In place of calculations or measurements, all entries below give a machine-learned model's estimate of what the named method would yield. Some random noise has been added.

As for the Bi-Nb pair (BiSi–NbGe) in zincblende SiGe (F-43m, alloy with ordered site occupancy), the binding energy (neutral pair from neutral constituents, positive = bound) with ML-predicted HSE comes out at 1.6 eV.
Using ML-predicted HSE, we find that the pairing energy (positive = bound) for neutral pair from neutral constituents for the $\mathrm{Ag_{Ge}}$–$\mathrm{Al_{i}}$ pair in zinc-blende SiGe (ordered alloy phase) is 2.72 eV.
The ML-predicted HSE data give the pairing energy (neutral pair from neutral constituents, > 0 is attractive) for substitutional niobium on the germanium site paired with interstitial tantalum in zinc-blende Si0.5Ge0.5 (long-range-ordered alloy) as 1.4 eV.
Next is the complex formed when an extra sodium atom between lattice sites joins a cluster of one Si substituted next to a vacancy in diamond-cubic Ge (Fd-3m, no. 227), where ML-predicted HSE puts the capture energy (drop in energy on adding one neutral interstitial to the neutral cluster) at 1.46 eV.
The ML-predicted HSE prediction for the cluster binding energy (isolated neutral vacancy and dopants minus the neutral cluster) of a complex of one vacancy and one N and three Sb on adjoining lattice sites in α-Ge is 6.5 eV.
